Q: What does ML-r²SCAN give for Hf2Ti9AsO24 [Pna21, No. 33] (remark: without LO-TO splitting)?
A: The highest optical phonon frequency at Γ is 863 cm^-1.

Task: estimate the ML-PBEsol+U result for Bi2ZnO4 [P4/ncc] (remark: without LO-TO splitting).
Answer: highest optical phonon frequency at Γ 628 cm^-1

Task: estimate the ML-r²SCAN result for Cu2WO4 [Fddd, No. 70] (remark: without LO-TO splitting).
Answer: highest optical phonon frequency at Γ 922 cm^-1

Q: What does ML-r²SCAN give for Ra2AgScO4 [P4/mmm] (remark: without LO-TO splitting)?
A: The highest optical phonon frequency at Γ is 639 cm^-1.

Task: estimate the ML-r2SCAN+rVV10 result for LiIn5Te2Se2S4 [P212121, No. 19] (remark: without LO-TO splitting).
Answer: highest optical phonon frequency at Γ 389 cm^-1

Task: estimate the ML-r2SCAN0 result for Li2TiBr6 [P42/mnm] (remark: without LO-TO splitting).
Answer: highest optical phonon frequency at Γ 332 cm^-1

Task: estimate the ML-r²SCAN result for Y2TmNbV2O12 [P-1, No. 2] (remark: without LO-TO splitting).
Answer: highest optical phonon frequency at Γ 902 cm^-1

Q: What does ML-r²SCAN give for YIrAlO5 [P31, No. 144] (remark: without LO-TO splitting)?
A: The highest optical phonon frequency at Γ is 784 cm^-1.

Q: What does ML-r2SCANh give for Ba7PtSn8O24 [P4mm, No. 99] (remark: without LO-TO splitting)?
A: The highest optical phonon frequency at Γ is 782 cm^-1.

Q: What does ML-r²SCAN give for IrZr6Cl15 [Im-3m, No. 229] (remark: without LO-TO splitting)?
A: The highest optical phonon frequency at Γ is 336 cm^-1.

Q: What does ML-r2SCAN+rVV10 give for FrBiTe2 [P63/mmc, No. 194] (remark: without LO-TO splitting)?
A: The highest optical phonon frequency at Γ is 137 cm^-1.

Q: What does ML-r²SCAN give for BaCTiS3 [P1, No. 1] (remark: without LO-TO splitting)?
A: The highest optical phonon frequency at Γ is 1316 cm^-1.